ML-r2SCAN gives tetragonal Pt$_{2}$NiSc$_{3}$ in No. 123 a permittivity at 633 nm (ε2) of 7.3.
ML-r2SCAN gives orthorhombic CuZrSr$_{2}$ in No. 42 a states at Fermi level of 0.83 per eV per atom.
ML-r2SCAN + spin-orbit coupling gives BaSr6Lu4Te13 in Immm a valence spin splitting of 0.00 meV.
ML-HSE06 gives triclinic Na$_{2}$Sb$_{5}$O$_{3}$Se$_{2}$C$_{2}$N$_{2}$F$_{9}$ in No. 2 a predicted least direct gap with spin-orbit coupling of 3.67 eV.